ML estimates

Task: estimate the ML model of the study of a defect (r²SCAN, against HSE06's band edges) result for Ta(W) in Ca7W4O19 in C2/m, #12 (remark: further charges may be stable).
Answer: E_form (mid-gap Fermi level, growth conditions favoring the defect) 0.2 eV

Task: estimate the ML-r²SCAN+rVV10 with HSE06 band edges result for the cubic RbH (110)/cubic Lu2O3 (100) interface.
Answer: valence band lineup (RbH measured from Lu2O3) 1.5 eV

Task: estimate the ML-r²SCAN+rVV10 result for Pb2YBr2F5 (010) in C2/m, #12.
Answer: valence band maximum below the vacuum level 7.3 eV

Q: What does ML-r²SCAN+rVV10 give for Cs2Se2 in Immm, #71?
A: The valence-band hole effective mass is 1.7 m0.

Task: estimate the ML-r²SCAN+rVV10 result for La3SeS2I3 in P-1, #2.
Answer: electron effective mass m* 2.2 m0

Task: estimate the ML-r²SCAN+rVV10 result for NaTlMg6S8 in Fm-3m, #225.
Answer: electron effective mass m* 0.3 m0

Task: estimate the ML-r²SCANh result for CoIn24Si23O72 in P312, #149.
Answer: optical permittivity ε_opt 3.4

Q: What does an ML model of a learned potential give for amorphous Sb54Mg46 oxynitride with 33% N?
A: The ρ is 4.5 g/cm^3.

Task: estimate the ML-r²SCAN+rVV10 result for melt-quenched amorphous 73.9Ga2O3–26.1SnO2 (mol%) (remark: a learned potential made the glass).
Answer: E-modulus 125 GPa

Task: estimate the ML-r²SCAN result for Ca6InGa in I4/mmm.
Answer: bulk elastic modulus 25 GPa

Q: What does ML-r²SCAN with HSE06 band edges give for Si (110) with a V3B2 overlayer (remark: this method failed a lab check)?
A: The electron injection barrier is 0.5 eV.

Q: What does ML-r²SCAN with HSE06 band edges give for SiGe (110) with a LaZn5 overlayer (remark: this method failed a lab check)?
A: The electron injection barrier is 0.6 eV.